ML-r²SCAN gives In1 Ni3 V2 Zr2 (space group P3m1) a cohesive energy of 4.96 eV atom⁻¹.
ML-r²SCAN gives As4 Au1 La2 Pt3 (space group P-4m2) an imaginary part of the interband dielectric function at 0.5 eV of 55.
ML-r²SCAN gives Cd2 O5 Os1 Rb1 (space group Immm) a VB1–VB2 splitting in the spin channel of the VBM of 0.030 eV.
ML-r2SCAN with HSE06 band edges gives TiSb2 on GaN(000-1) (remark: this method failed a lab check) a barrier height ΦBp of 2.65 eV.
ML-r²SCAN gives Ba1 C2 Cr2 (space group P21/m) a plasma frequency along the direction where it is highest of 2.68 eV.
ML-r²SCAN predicts that F1 O4 P1 Sn1 (space group I41/amd) has a cV(298 K) of 0.508 J/(g K).
ML-r²SCAN predicts that Nb2 S8 Sn2 Ti1 (space group P-6m2) has a net spin moment of 0.000 μB per atom.
ML-r²SCAN gives Al3 Au10 Rh12 Zn9 (space group P3m1) a ρ0 × λ of 15.7 ×10⁻¹⁶ Ω m².
ML-r²SCAN predicts that Hf3 Mg1 (space group Imm2) has an imaginary part of the interband dielectric function at 1 eV of 40.0.
ML-r²SCAN gives Li2 Ni1 Si1 (space group P63/mmc) an imaginary part of the interband dielectric function at 3 eV of 6.02.
ML-r²SCAN gives Ni5 Pt3 (space group Immm) a predicted Eg^SOC of 0.00 eV.
ML-r2SCAN+rVV10 shifted to the HSE06 gap gives Cl1 Lu1 Te1 (space group Pmmn) a V-number of 9.5.
ML-r2SCAN with spin–orbit coupling predicts that NaAl(SO4)2 (space group C2/m) has a VB spin-splitting coefficient α of 0.0000 eV Å.
ML-r2SCAN+rVV10 gives Bi3 Ge1 (space group R3m) an energy of formation including the spin-orbit interaction of 0.15 eV atom⁻¹.
ML-r2SCAN+U shifted to the HSE06 gap gives Br2 Cl2 W1 (space group C2/m) a c-axis refractive index at 589 nm of 2.37.
ML-r²SCAN predicts that Mg4SnSi (space group R-3m) (at 300 K) has a lattice component of thermal diffusivity of 3.27 mm²/s.